Calculated results with some random noise added

formula, symmetry, case, functional, remark, result
bulk 2H-tungsten diselenide, -, "As_i diffusion, q=+1, unpaired electrons: 2", approximate DFT (r2SCAN), "r2SCAN's barrier changed by -0.17 eV from the smaller supercell to the larger, so it may not be converged in the cell's size", migration barrier (within the (0 0 1) plane) 0.48 eV
fcc aluminum, -, V_Al-mediated Pt_Al diffusion, approximate DFT (r2SCAN), -, migration barrier (in all three dimensions) 1.31 eV
zinc-blende cadmium telluride, -, "Mg_i diffusion, q=+2", approximate hybrid DFT (HSE06), -, migration barrier (in all three dimensions) 0.73 eV
β-gallia, -, "P_i diffusion, q=+3", approximate DFT (r2SCAN), -, migration barrier (along [0 1 0]) 2.1 eV
wurtzite zinc(II) oxide, -, "Ga_i diffusion, q=+3", approximate DFT (r2SCAN), "In r2SCAN a form with the displaced host atom further from the guest, or the host further rearranged, lies up to 0.3 eV below the lowest compact form", migration barrier (within the (0 0 1) plane) 2.22 eV
diamond-cubic silicon, -, "V_Si-mediated Bi_Si diffusion, q=+1", approximate DFT (r2SCAN), "r2SCAN's barrier changed by -0.30 eV from the smaller supercell to the larger, so it may not be converged in the cell's size; In r2SCAN, at the lowest form, the triplet lies only +0.11 eV from the closed shell before it relaxes, and it has a path only in the smaller cell", migration barrier (in all three dimensions) 1.9 eV
fluorite-type cobalt disilicide, -, V_Co-mediated Zr_Co diffusion, approximate DFT (r2SCAN), -, migration barrier (in all three dimensions) 2.7 eV
rock-salt zirconium mononitride, -, V_Zr-mediated Ta_Zr diffusion, approximate DFT (r2SCAN), -, migration barrier (in all three dimensions) 4.8 eV
LaAlO3, R-3c, "Mn migration by the interstitial mechanism, rhombohedral, charge 0, unpaired electrons: 1", approximate DFT (r2SCAN), -, migration barrier (along [1 2 -1]) 2.1 eV
fluorite-type calcium fluoride, -, "Co_i diffusion, q=+1, unpaired electrons: 2", approximate hybrid DFT (HSE06), -, migration barrier (in all three dimensions) 2.1 eV
β-silicon nitride, -, "S_i diffusion, q=0", approximate hybrid DFT (HSE06), -, migration barrier (along [0 0 1]) 0.61 eV
orthorhombic nickel monosilicide, -, V_Ni-mediated Ru_Ni diffusion, approximate DFT (r2SCAN), -, migration barrier (along [1 0 0]) 2.99 eV